# Learned estimates of DFT results (not first-principles results)

ML-r2SCAN+rVV10 run on orthorhombic AgLaBaTeO2 (Cmcm, no. 63) finished: dE_g/dP = 40 meV/GPa